Surrogate-model predictions

crystal & functional & interface separation energy [J m-2] \\
\hline
Pa-3 PdAs2(100) on Fm-3m Ca(100) & ML-r2SCAN+rVV10 & 2.1 \\